Estimated by a model fitted to DFT

According to ML-predicted r2SCAN+rVV10, TiRe(110) (Pm-3m) deposited on Zn2SnO4(100) (Imma) [spinel (110)] (remark: this method failed a lab check: work of separation) has a work per unit area to separate the interface into two free surfaces of 2.9 J/m². At the ML-predicted r2SCAN+rVV10 level, YOF(0001) (R-3m) deposited on BaF2(111) (Fm-3m) shows a work per unit area to separate the interface into two free surfaces of 0.5 J/m². According to ML-predicted r2SCAN+rVV10, NbN(10-11) (P-6m2) deposited on Ba2Bi2O5(100) (P21/c) (remark: this method failed a lab check: work of separation) has a work per unit area to separate the interface into two free surfaces of 2.1 J/m². At the ML-predicted r2SCAN+rVV10 level, SrMg2As2(10-11) (P-3m1) deposited on Ca2GeO4(100) (Pnma) shows a work per unit area to separate the interface into two free surfaces of 0.9 J/m². According to ML-predicted r2SCAN+rVV10, TmNiSb(110) (F-43m) deposited on AgAlTe2(101) (I-42d) has a work per unit area to separate the interface into two free surfaces of 1.2 J/m². At the ML-predicted r2SCAN+rVV10 level, MoP(10-11) (P-6m2) deposited on Au(100) (Fm-3m) shows a work per unit area to separate the interface into two free surfaces of 2.7 J/m². At the ML-predicted r2SCAN+rVV10 level, Fm-3m PtSn2(110) on Cmcm YBO3(100) (remark: this method failed a lab check: work of separation) shows a work per unit area to separate the interface into two free surfaces of 0.9 J/m². At the ML-predicted r2SCAN+rVV10 level, Cu2GeTe3(101) (Imm2) deposited on Y2C(0001) (R-3m) shows a work per unit area to separate the interface into two free surfaces of 2.2 J/m². According to ML-predicted r2SCAN+rVV10, C2/m Ga2O3(100) on Pm-3m TlBr(110) has a work per unit area to separate the interface into two free surfaces of 0.6 J/m². According to ML-predicted r2SCAN+rVV10, ZrTe(11-20) (P-6m2) deposited on ScNi2(110) (Fd-3m) has a work per unit area to separate the interface into two free surfaces of 2.7 J/m². At the ML-predicted r2SCAN+rVV10 level, P63/mmc Ti(0001) on R-3m Bi4Te3(10-14) (remark: this method failed a lab check: work of separation) shows a work per unit area to separate the interface into two free surfaces of 2.6 J/m². At the ML-predicted r2SCAN+rVV10 level, Nb2Se(001) (C2/m) deposited on YNi2(110) (Fd-3m) shows a work per unit area to separate the interface into two free surfaces of 2.5 J/m². According to ML-predicted r2SCAN+rVV10, TiB2(10-12) (P6/mmm) deposited on WB2(0001) (P63/mmc) has a work per unit area to separate the interface into two free surfaces of 5.2 J/m². According to ML-predicted r2SCAN+rVV10, P63mc AlN(10-10) on I-42d MgGeP2(100) has a work per unit area to separate the interface into two free surfaces of 1.4 J/m². According to ML-predicted r2SCAN+rVV10, YPt3(100) (Pm-3m) deposited on CrB(111) (Cmcm) has a work per unit area to separate the interface into two free surfaces of 4.1 J/m². According to ML-predicted r2SCAN+rVV10, P4/mbm Nb3Si2(111) on P42/mnm IrO2(100) has a work per unit area to separate the interface into two free surfaces of 4.6 J/m². According to ML-predicted r2SCAN+rVV10, Nb(110) bonded to spinel-type ZnGa2O4(001) (remark: this method failed a lab check: a work of adhesion's change between two substrates) has a reversible work per unit area to separate the interface into two free surfaces of 1.9 J/m². According to ML-predicted r2SCAN+rVV10, Fm-3m YB12(111) on Fm-3m Ca(100) has a work per unit area to separate the interface into two free surfaces of 3 J/m². According to ML-predicted r2SCAN+rVV10, CoSn(0001) (P6/mmm) deposited on NbSe2(0001) (P63/mmc) has a work per unit area to separate the interface into two free surfaces of 1.6 J/m². According to ML-predicted r2SCAN+rVV10, Cmcm ScGe(001) on P63mc ZnS(10-10) (remark: this method failed a lab check: work of separation) has a work per unit area to separate the interface into two free surfaces of 0.9 J/m². At the ML-predicted r2SCAN+rVV10 level, Al(100) (Fm-3m) deposited on CaCd2Sb2(10-11) (P-3m1) (remark: this method failed a lab check: work of separation) shows a work per unit area to separate the interface into two free surfaces of 0.8 J/m². At the ML-predicted r2SCAN+rVV10 level, P63/mmc La(0001) on P3121 GeO2(10-10) (remark: this method failed a lab check: work of separation) shows a work per unit area to separate the interface into two free surfaces of 3.6 J/m². At the ML-predicted r2SCAN+rVV10 level, AuSn(10-10) (P63/mmc) deposited on BiInO3(100) (Pna21) (remark: this method failed a lab check: work of separation) shows a work per unit area to separate the interface into two free surfaces of 1 J/m². At the ML-predicted r2SCAN+rVV10 level, Pm-3m KMgH3(100) on P4/nmm SnO(001) shows a work per unit area to separate the interface into two free surfaces of 0.2 J/m².